1. RbScZnSe$_{3}$ in Cmcm, Zr replacing Sc ($\mathrm{Zr_{Sc}}$): ML-r2SCAN+rVV10 with HSE06 band edges (remark: further charges may be stable) (0/-) defect level above the top of the valence band 2.43 eV
2. dimagnesium diphosphate in C2/m, C replacing O ($\mathrm{C_{O}}$): ML-r2SCAN with HSE06 band edges (remark: further charges may be stable) (0/-) defect level above the top of the valence band 2.80 eV
3. yttrium orthotantalate in P2/c, Y vacancy ($\mathrm{V_{Y}}$): ML-HSE06 (remark: further charges may be stable) (0/-) defect level above the top of the valence band 1.42 eV
4. calcium pyrotantalate in Cmc2$_{1}$, O on the Ta site ($\mathrm{O_{Ta}}$): ML-r2SCAN with HSE06 band edges (remark: further charges may be stable) (0/-) defect level above the top of the valence band 1.92 eV
5. Ge(SO$_{3}$)$_{2}$ in P2$_{1}$/c, C replacing O ($\mathrm{C_{O}}$): ML-HSE06 (remark: further charges may be stable) (0/-) defect level above the top of the valence band 3.80 eV
6. CuSr$_{2}$GaO$_{4}$F in I4/mcm, F vacancy ($\mathrm{V_{F}}$): ML-HSE06 (remark: further charges may be stable) (0/-) defect level above the top of the valence band 3.32 eV
7. Ca4TiN4 in P-1, O on N's site: ML-r2SCAN with HSE06 band edges (remark: further charges may be stable) (0/-) defect level above the top of the valence band 2.60 eV
8. Ba$_{3}$Al$_{4}$O$_{9}$ in P$\bar{1}$, Fe replacing Al ($\mathrm{Fe_{Al}}$): ML-HSE06 (remark: further charges may be stable) (0/-) defect level above the top of the valence band 3.91 eV
9. Sr$_{2}$ScN$_{2}$F in Pnma, N on the Sc site ($\mathrm{N_{Sc}}$): ML-HSE06 (remark: further charges may be stable) (0/-) defect level above the top of the valence band 1.97 eV
10. copper scandium oxide in R$\bar{3}$m, H in an interstitial position ($\mathrm{H_{i}}$): ML-r2SCAN with HSE06 band edges (remark: further charges may be stable) (0/-) defect level above the top of the valence band 2.08 eV
11. MgAs$_{2}$ in P4$_{3}$2$_{1}$2, As vacancy ($\mathrm{V_{As}}$): ML-DD-RSH-CAM (remark: further charges may be stable) (0/-) defect level above the top of the valence band 1.15 eV
12. SnSeO in P2$_{1}$/c, Sb replacing Sn ($\mathrm{Sb_{Sn}}$): ML-r2SCAN+rVV10 with HSE06 band edges (remark: further charges may be stable) (0/-) defect level above the top of the valence band 1.40 eV